Output of a DFT surrogate for materials that may not exist

[ML-r2SCAN+rVV10] Ga2 Li1 Mg1 (space group F-43m, #216): bulk modulus = 52 GPa
[ML-r2SCAN] Mn3FeAl4 (space group P4/mmm): bulk modulus = 109 GPa
[ML-r2SCAN] Fe1 Ga5 (space group P6322, #182): bulk modulus = 84 GPa
[ML-r2SCAN] Zr4Ru3Ir (space group Pmmm): bulk modulus = 196 GPa
[ML-r2SCAN+rVV10] Ca1 Se3 Si1 (space group P1, #1): bulk modulus = 28.9 GPa
[ML-r2SCAN] Ag2 Mo1 O12 V2 W1 (space group P21, #4): bulk modulus = 55 GPa
[ML-r2SCAN] Ba2ScF7 (space group P-1): bulk modulus = 59 GPa
[ML-PBEsol] Ba1 F1 O4 P1 Zn1 (space group P21/c, #14): bulk modulus = 63 GPa
[ML-PBEsol] Zr7Ta8ReN16 (space group P-1): bulk modulus = 310 GPa
[ML-r2SCAN+rVV10] Mg1 Ru3 Ta2 (space group P-3m1, #164): bulk modulus = 230 GPa
[ML-r2SCAN] Ga1 Rh3 V2 (space group Cmmm, #65): bulk modulus = 217 GPa
[ML-r2SCAN+rVV10] Pt1 Rb1 Sb2 (space group Cmcm, #63): bulk modulus = 49.3 GPa
[ML-r2SCAN] Ba7 In3 Sr3 (space group P4/mmm, #123): bulk modulus = 13.7 GPa
[ML-PBEsol] Au2 Cu4 Ge1 Sc3 Se5 (space group P4/mmm, #123): bulk modulus = 96 GPa
[ML-r2SCAN] Be2SnGeP4 (space group I-42m): bulk modulus = 84 GPa
[ML-r2SCAN] Ir4 La7 Ni1 (space group Cm, #8): bulk modulus = 56 GPa
[ML-r2SCAN] TlGa3(AlO3)4 (space group R-3): bulk modulus = 223 GPa
[ML-r2SCAN] Sr4GeBr4 (space group C2/m): bulk modulus = 19.0 GPa
[ML-r2SCAN+rVV10] In2 Pt1 Se4 (space group I4/m, #87): bulk modulus = 31.6 GPa
[ML-r2SCAN] (H3O)Br·H2O (space group P21/c, #14): bulk modulus = 14.9 GPa
[ML-r2SCAN] C8 In1 La8 Zn7 (space group Cm, #8): bulk modulus = 62 GPa
[ML-r2SCAN+U] O11 Rb2 Te1 U3 (space group R-3c, #167): bulk modulus = 86 GPa
[ML-r2SCAN] Al4 Nd6 Sc3 Si12 Zn8 (space group Immm, #71): bulk modulus = 91 GPa
[ML-r2SCAN] La1 Pd2 Zn3 (space group P6/mmm, #191): bulk modulus = 106 GPa
[ML-r2SCAN+rVV10] Li3GaC3 (space group Pmc21): bulk modulus = 69 GPa
[ML-r2SCAN] Li1 Mg6 Sc8 Se20 Zr3 (space group R-3m, #166): bulk modulus = 67 GPa
[ML-r2SCAN+rVV10] Al3 In1 La12 S12 Sn2 (space group Pm-3m, #221): bulk modulus = 69 GPa
[ML-r2SCAN+D4] Ag4 Pa3 W3 Y8 (space group R3, #146): bulk modulus = 76 GPa
[ML-r2SCAN] Ge2 Hf2 N1 Ru2 (space group P2/m, #10): bulk modulus = 199 GPa
[ML-r2SCAN+rVV10] Cs2 P1 Sb1 Sr2 (space group P4mm, #99): bulk modulus = 19.4 GPa
[ML-r2SCAN] Ir1 Ru1 Te4 (space group P21/c, #14): bulk modulus = 116 GPa
[ML-r2SCAN] Cu2 Ir2 Ta1 (space group C2/m, #12): bulk modulus = 247 GPa